Machine-learning estimates for possibly hypothetical materials (not calculations)

Calculations on NdInWO<sub>6</sub> in P-31c, No. 163 with ML-r²SCAN yield an ε<sub>inf</sub> of 4.56. Calculations on ZrCoGeS4 in C2 with ML-r²SCAN yield an ion-clamped dielectric constant (r²SCAN) of 11.7.